Estimated by a model fitted to DFT

zinc-blende Si0.5Ge0.5, silver substituting for silicon paired with oxygen at an interstitial site, chemically ordered alloy
functional: ML-HSE06
pairing energy (positive if bound) for Ag_Si^-1 + O_i^0 → (Ag_Si–O_i)^-1: 0.36 eV

4H-SiC in P63mc, B on Si's site next to interstitial Na
functional: estimated HSE06
pairing energy (positive if bound) for B_Si^-1 + Na_i^+1 → (B_Si–Na_i)^0: 0.93 eV

2H-AlN, manganese substituting for aluminum paired with oxygen substituting for nitrogen
functional: ML-predicted HSE06
pairing energy (positive if bound) for neutral defects: 4.12 eV

diamond cubic Si, substitutional boron paired with lithium at an interstitial site
functional: surrogate HSE06
pairing energy (positive if bound) for neutral defects: 1.48 eV

monoclinic HfO2, magnesium substituting for hafnium paired with the oxygen self-interstitial
functional: ML-predicted HSE06
pairing energy (positive if bound) for Mg_Hf^0 + O_i^0 → (Mg_Hf–O_i)^0: 1.41 eV

InGaZnO4 (indium gallium zinc oxide) in P2/m, monoclinic, titanium substituting for zinc paired with a vacant gallium site, chemically ordered alloy
functional: estimated HSE06
pairing energy (positive if bound) for neutral defects: 4.57 eV

HfZrO4 in Pc, Ta on Zr's site next to a vacancy of Zr, an ordered alloy
functional: ML-estimated HSE06
pairing energy (positive if bound) for Fermi level at the host's own trapped hole's level: 0.28 eV

wurtzite ZnO, fluorine at an interstitial site paired with nitrogen at an interstitial site
functional: ML-estimated HSE06
pairing energy (positive if bound) for F_i^0 + N_i^+2 → (F_i–N_i)^+2: 1.54 eV

alpha-Al2O3, lithium substituting for aluminum paired with tin substituting for aluminum
functional: ML-HSE06
pairing energy (positive if bound) for Li_Al^-2 + Sn_Al^+1 → (Li_Al–Sn_Al)^-1: 1.2 eV

h-BN in P63/mmc, B on N's site next to Nb on B's site
functional: ML-estimated HSE06
pairing energy (positive if bound) for B_N^0 + Nb_B^+1 → (B_N–Nb_B)^+1: 2.85 eV

rutile SnO2 in P42/mnm, C on O's site next to F on O's site
functional: surrogate HSE06
pairing energy (positive if bound) for C_O^+6 + F_O^+1 → (C_O–F_O)^+7: -1.66 eV

β-Si3N4, antimony substituting for silicon paired with tellurium substituting for nitrogen
functional: ML-estimated HSE06
pairing energy (positive if bound) for Fermi energy at the valence band edge: -0.89 eV

monoclinic ZrO2 in P21/c, Cl on O's site next to Li on Zr's site
functional: ML-HSE06
pairing energy (positive if bound) for neutral defects: 5.8 eV

molybdenite (MoS2) in P63/mmc, hexagonal, indium substituting for molybdenum paired with lithium at an interstitial site
functional: ML-estimated HSE06
pairing energy (positive if bound) for neutral defects: 1.91 eV

beta-Ga2O3 in C2/m, Se on O's site next to Ti on Ga's site
functional: ML-predicted HSE06
pairing energy (positive if bound) for Se_O^0 + Ti_Ga^+1 → (Se_O–Ti_Ga)^+1: -0.17 eV

zinc-blende ZnSe, calcium substituting for zinc paired with strontium substituting for zinc
functional: ML-HSE06
pairing energy (positive if bound) for Fermi energy at the valence band edge: -0.05 eV

cubic Sc2O3 in Ia-3, Se on O's site next to Sr on Sc's site
functional: ML-predicted HSE06
pairing energy (positive if bound) for Se_O^+2 + Sr_Sc^-1 → (Se_O–Sr_Sc)^+1: 0.91 eV

zinc-blende AlAs in F-43m, Nb on Al's site next to interstitial vanadium (V, which isn't a vacancy)
functional: ML-HSE06
pairing energy (positive if bound) for Nb_Al^+1 + vanadium_i^+2 → (Nb_Al–vanadium_i)^+3: -0.28 eV

α-quartz SiO2, aluminum substituting for silicon paired with niobium substituting for silicon
functional: surrogate HSE06
pairing energy (positive if bound) for Al_Si^-1 + Nb_Si^-1 → (Al_Si–Nb_Si)^-2: -0.83 eV

wurtzite BeO in P63mc, hexagonal, carbon substituting for oxygen paired with carbon substituting for oxygen
functional: estimated HSE06
pairing energy (positive if bound) for C_O^+2 + C_O^+2 → (C_O–C_O)^+4: 1.41 eV

C in Fd-3m, cubic, vacancy paired with sodium at an interstitial site
functional: ML-predicted HSE06
pairing energy (positive if bound) for neutral defects: 7.33 eV

2H-WSe2, vacant selenium site paired with carbon at an interstitial site
functional: surrogate HSE06
pairing energy (positive if bound) for Va_Se^0 + C_i^0 → (Va_Se–C_i)^0: 2.54 eV

anatase TiO2, silver substituting for titanium paired with calcium substituting for titanium
functional: ML-predicted HSE06
pairing energy (positive if bound) for Ag_Ti^0 + Ca_Ti^+1 → (Ag_Ti–Ca_Ti)^+1: 0.67 eV

bixbyite In2O3 in Ia-3, cubic, molybdenum substituting for indium paired with nitrogen at an interstitial site
functional: surrogate HSE06
pairing energy (positive if bound) for Fermi energy at the conduction band edge: 1.57 eV

zinc-blende BAs, lithium substituting for boron paired with magnesium substituting for boron
functional: ML-predicted HSE06
pairing energy (positive if bound) for Li_B^0 + Mg_B^-1 + h⁺ → (Li_B–Mg_B)^0: 0.7 eV

zircon (ZrSiO4), boron substituting for silicon paired with selenium substituting for oxygen
functional: ML-estimated HSE06
pairing energy (positive if bound) for B_Si^+1 + Se_O^+2 → (B_Si–Se_O)^+3: 3.08 eV

rhombohedral LaAlO3 in R-3c, rhombohedral, silicon substituting for aluminum paired with yttrium substituting for lanthanum
functional: estimated HSE06
pairing energy (positive if bound) for Fermi energy at the conduction band edge: 0.02 eV

α-GaN, carbon substituting for gallium paired with nickel at an interstitial site
functional: estimated HSE06
pairing energy (positive if bound) for C_Ga^+1 + Ni_i^0 → (C_Ga–Ni_i)^+1: 1.4 eV

zinc-blende GaAs, lithium substituting for gallium paired with iron at an interstitial site
functional: surrogate HSE06
pairing energy (positive if bound) for neutral defects: 1.71 eV

hexagonal La2O3 in P-3m1, C on O's site next to interstitial Cu
functional: ML-estimated HSE06
pairing energy (positive if bound) for Fermi energy at the conduction band edge: 0.6 eV

ZnTe in F-43m, Hf on Zn's site next to Zn on Te's site
functional: ML-estimated HSE06
pairing energy (positive if bound) for Hf_Zn^+2 + Zn_Te^+1 → (Hf_Zn–Zn_Te)^+3: -0.41 eV

argutite (GeO2), zirconium substituting for germanium paired with nickel at an interstitial site
functional: ML-estimated HSE06
pairing energy (positive if bound) for Zr_Ge^0 + Ni_i^+1 → (Zr_Ge–Ni_i)^+1: 0.13 eV